Ag28Te49Se7S16 glass (at.%)
functional: ML-r2SCAN+rVV10
remark: a learned potential made the glass
formation energy: 0.05 eV/atom

Sn0.85Zr0.15O0.563N0.958 glass
functional: ML-r2SCAN+rVV10
remark: a learned potential made the glass
formation energy: -0.95 eV/atom